# Neural-network predictions for real and hypothetical materials

Within ML-r²SCAN, triclinic HfO4Th in P1, No. 1 is found to have a ν of the strongest IR band of 274 cm⁻¹.
tetragonal AuF4Li in I4/mcm, No. 140 was studied in ML-r²SCAN, where its ν of the strongest IR band equals 543 cm⁻¹.
monoclinic Na2NpS6Sc2 in C2/m, No. 12 was studied in ML-r²SCAN, where its ν of the strongest IR band equals 221 cm⁻¹.
tetragonal Ba5O21Ra4Tm8 in I4/m, No. 87 was studied in ML-r²SCAN, where its ν of the strongest IR band equals 251 cm⁻¹.
rhombohedral Be2SSe in R-3m, No. 166 was studied in ML-r²SCAN+rVV10 and r²SCAN, where its ν of the strongest IR band equals 469 cm⁻¹.
monoclinic BaO24Sb4Sr7Y4 in P2_1/c, No. 14 was studied in ML-r²SCAN, where its ν of the strongest IR band equals 453 cm⁻¹.
Within ML-r²SCAN, orthorhombic AsGeSe in Pnna, No. 52 is found to have a ν of the strongest IR band of 249 cm⁻¹.
Within ML-r²SCAN, monoclinic BrSe2V in Cc, No. 9 is found to have a ν of the strongest IR band of 220 cm⁻¹.
monoclinic La2O7WZn in P2_1/c, No. 14 was studied in ML-r²SCAN, where its ν of the strongest IR band equals 336 cm⁻¹.
tetragonal Br2F2Sn in I4/mmm, No. 139 was studied in ML-r²SCAN, where its ν of the strongest IR band equals 458 cm⁻¹.
monoclinic As8InY7 in P2/m, No. 10 was studied in ML-r²SCAN, where its ν of the strongest IR band equals 167 cm⁻¹.
monoclinic F3O2V2 in Cc, No. 9 was studied in ML-r²SCAN+U and HSE06, where its ν of the strongest IR band equals 596 cm⁻¹.